Estimates, from a fitted model

# ML-estimated index of refraction; ML-estimated highest phonon frequency [cm⁻¹]
ZrCr$_{2}$O$_{12}$H$_{8}$: 1.83 2630
Cs2 F6 Ru1: 1.54 606
H$_{2}$Zn$_{2}$(CrO$_{4}$)$_{3}$: 2.01 1761
Be3Fe2Ge6O18: 1.81 1006
Fe1 Mo1 O6 Yb2: 2.02 663
CsVZrO$_{4}$: 1.96 794
Mg$_{2}$TaN$_{3}$: 2.74 745
VSnO$_{3}$F: 2.07 780
Ca3 Cl12 K2 Pt1: 1.66 327
NiGa$_{2}$Br$_{8}$: 1.94 326
Mn$_{2}$Sb$_{6}$Te$_{11}$: 4.93 168
Si$_{0.92}$Sn$_{0.08}$ (space group Fd$\bar{3}$m, no. 227): 3.66 518
CsLaCl4: 1.70 220
Na2CdBr4: 1.71 193
SrAg$_{2}$V$_{2}$O$_{7}$ (space group Pnma, no. 62): 2.11 892
Fe0.7Mg0.04Ni0.16Mn0.1O2H2: 1.76 3183